Formula, Functional, Remark, W_sep [J/m2]
2L-TaRuS4, ML-r2SCAN+rVV10, this method failed a lab check, 0.364